Sr2Ir(OH)8 (P2_1/c, monoclinic) by ML-DFT-r2SCAN (remark: without LO-TO splitting) -> highest zone-center phonon 3775 cm⁻¹
CaxPb1−xHfO3 (x = 0.5)/BaSnO3 heterojunction, pseudomorphic on Ba0.5Sr0.5HfO3(001) by an ML model of a dielectric-dependent hybrid with spin–orbit coupling (remark: this method failed a lab check) -> hole barrier from the first layer into the second 1.41 eV
Sr2MgBiSb (Cmc2_1, orthorhombic), substitutional Al on the Mg site (AlMg) by ML-r²SCAN+rVV10 with HSE06 band edges (remark: further charges may be stable) -> transition level above valence band (+1/0) 1.17 eV
LiMn(CN)3 (R-3, rhombohedral) by ML-DFT-r2SCAN -> bulk modulus 39.9 GPa
AlxGa1−xSb (x = 0.875)/InxGa1−xSb (x = 0.5) heterojunction, pseudomorphic on InAs(001) by ML-HSE06 with spin–orbit coupling (remark: this method failed a lab check) -> electron barrier from the first layer into the second -0.51 eV
KYO2 (P-3m1, trigonal), substitutional Cl on the O site (ClO) by ML-DFT-HSE06 (remark: further charges may be stable) -> transition level above valence band (+1/0) 5.33 eV
Y2P2O7 (C2/m, monoclinic) by ML-r²SCAN and HSE06 -> static dielectric constant 8.7
amorphous 59.3SnO2-30.8ZrO2-9.9Al2O3 (mol%) by ML-r²SCAN+rVV10 (remark: a learned potential made the glass) -> Young's modulus 136 GPa
Nb0.9Sc0.1O2.4 gate dielectric on 4H-SiC by ML-r²SCAN with hybrid band edges (remark: a learned potential made the glass; this method failed a lab check) -> electron barrier -0.16 eV
N7H8O9GdSe (P-1, triclinic) by ML-r²SCAN+rVV10 -> formation energy -0.76 eV per atom
Fm-3m Ag(111) on I-42d AgGaS2(101) by ML-r²SCAN+rVV10 with HSE06 band edges (remark: this method failed a lab check) -> electron barrier 0.97 eV
Ba2(PO4)I (Pbcm, orthorhombic) by ML-r²SCAN+rVV10 -> hole mass 1.67 m_e
amorphous As26Ge17Te39Sb18 by ML-r²SCAN+D3 (remark: a learned potential made the glass) -> formation energy 0.06 eV/atom
BaEr2S4 (Pnma) by ML-DFT-r2SCAN -> electronic permittivity 5.48
bilayer ThSe3 by ML-r²SCAN+rVV10 (remark: this method failed a lab check) -> work of separation 0.277 J/m²
NaRhO2 (R-3m, rhombohedral), Na_Rh + Rh_Na antisite pair, charge: 0 by ML-DFT-r2SCAN -> energy to exchange two nearby atoms 2.76 eV
Al(110) deposited on YSF(0001), fit 2 by ML-r²SCAN+rVV10 with HSE06 band edges (remark: this method failed a lab check) -> electron barrier 0.41 eV
BaTa2F12 (P1, triclinic) by ML-DFT-HSE06 -> predicted band gap 8.21 eV
BaTeF6 (P-1) by ML-DFT-HSE06 -> predicted band gap 5.54 eV
(101)-oriented K3TaO4 surface (C222_1, orthorhombic), from the bulk band edges by ML-DFT-HSE06 -> ionization energy 5.45 eV
amorphous 71.8SiO2-15.4Ga2O3-12.8B2O3 (mol%) by ML-r²SCAN with HSE06's shift (remark: a learned potential made the glass; this method failed a lab check) -> predicted Tauc gap 5.49 eV
P2/c InNbO4(010) on Pnnm FeP2(010) by ML-r²SCAN+rVV10 with HSE06 band edges -> valence offset (film less substrate) -2.41 eV
ordered In0.5Ga0.5F3 (R-3, rhombohedral) by ML-DFT-r2SCAN -> static dielectric constant 5.96
amorphous P6Te87Se7 by ML-r²SCAN+rVV10 (remark: a learned potential made the glass) -> Young's modulus 18.9 GPa
YMnGe2 (Cmcm) by ML-DFT-r2SCAN -> phonon-limited resistivity at 300 K 84 μΩ cm
V8CN2 (C2/m, monoclinic) by ML-DFT-r2SCAN (remark: without LO-TO splitting) -> highest zone-center phonon 732 cm⁻¹
(101)-oriented LiSTe surface (P2_1/m, monoclinic) by ML-r²SCAN+rVV10 -> surface energy 0.29 J/m²
Lu/4H-SiC(0001) metal-semiconductor junction by ML-r²SCAN with HSE06 band edges (remark: this method failed a lab check) -> electron barrier 1.30 eV
(041)-oriented Co15B16As surface (Cm, monoclinic) by ML-DFT-PBEsol -> surface energy 1.95 J/m²
ordered Y2TaAl0.5Ga0.5 (Pmm2, orthorhombic), Ga hopping between interstitial positions, path: the easiest by ML-r²SCAN on a learned potential's paths -> migration barrier 0.72 eV
Mg2GaO4 (Fd-3m, cubic), Ga_Mg + Mg_Ga antisite pair, charge: 0 by ML-r²SCAN+U -> energy to exchange two nearby atoms 0.53 eV
C2H10GaN (C2/c) by ML-r²SCAN+rVV10 -> predicted band gap 5.57 eV